At the ML-r²SCAN+D3 level, amorphous Ge24Si3Te73 (remark: a learned potential made the glass) shows a form. energy of 0.1 eV atom⁻¹.
According to ML-r²SCAN, a-SiTaAlOxNy (Si:Ta:Al = 56:40:4, O:N = 67:33) (remark: a learned potential made the glass) has a form. energy of -2.2 eV atom⁻¹.
According to ML-r²SCAN, amorphous Al62Si38 oxynitride with 11% N (remark: a learned potential made the glass) has a form. energy of -2.8 eV atom⁻¹.
At the ML-r²SCAN level, a-SiScSrTiOxNy (Si:Sc:Sr:Ti = 40:31:21:8, O:N = 86:14) (remark: a learned potential made the glass) shows a form. energy of -3.0 eV atom⁻¹.
At the ML-r²SCAN+D3 level, a-Sb12Se30Te58 (remark: a learned potential made the glass) shows a form. energy of 0.0 eV atom⁻¹.
At the ML-r²SCAN level, amorphous S92Al8 oxynitride with 27% N (remark: a learned potential made the glass) shows a form. energy of -1.7 eV atom⁻¹.
According to ML-r²SCAN+D3, a-As12Ge38S29Te21 (remark: a learned potential made the glass) has a form. energy of -0.1 eV atom⁻¹.
At the ML-r²SCAN+D3 level, amorphous Si12Ge5Te59Se24 (remark: a learned potential made the glass) shows a form. energy of 0.0 eV atom⁻¹.